ML-HSE06 with spin–orbit coupling gives MgSe/Hg0.25Cd0.75S0.875Te0.125 on a (110) MgSe substrate (remark: this method failed a lab check) an electron barrier from the first layer into the second of -1.49 eV.

ML-HSE06 with spin–orbit coupling gives In0.125Al0.6875Ga0.1875As/AlAs1−xPx (x = 0.375) on a (110) GaAs substrate (remark: this method failed a lab check) an electron barrier from the first layer into the second of -0.21 eV.

ML-HSE06 with spin–orbit coupling gives In0.375Ga0.625P/Hg0.625Zn0.1875Mg0.1875S on Zn0.5625Mg0.4375Se(001) (remark: this method failed a lab check) an electron barrier from the first layer into the second of -0.97 eV.

ML-HSE06 with spin–orbit coupling predicts that Zn0.6875Mg0.3125S/In0.5Al0.125Ga0.375As0.25P0.75 on GaAs(001) (remark: this method failed a lab check) has an electron barrier from the first layer into the second of -0.19 eV.

ML-HSE06 with spin–orbit coupling predicts that InAs/In0.4375Al0.1875Ga0.375As0.75Sb0.25 on In0.375Al0.625As(001) (remark: this method failed a lab check) has an electron barrier from the first layer into the second of 0.50 eV.

ML-HSE06 with spin–orbit coupling gives ZnSe/InxAl1−xSb (x = 0.3125) on a (001) GaAs substrate (remark: this method failed a lab check) an electron barrier from the first layer into the second of -0.06 eV.

ML-HSE06 with spin–orbit coupling gives Hg0.375Zn0.625S0.125Te0.875/In0.5625Ga0.4375As0.6875Sb0.3125 on a (001) Al0.3125Ga0.6875Sb substrate (remark: this method failed a lab check) an electron barrier from the first layer into the second of -0.51 eV.

ML-HSE06 with spin–orbit coupling predicts that Si1−xGex (x = 0.96875)/Si1−xGex (x = 0.40625) on a (001) Si substrate (remark: this method failed a lab check) has an electron barrier from the first layer into the second of -0.24 eV.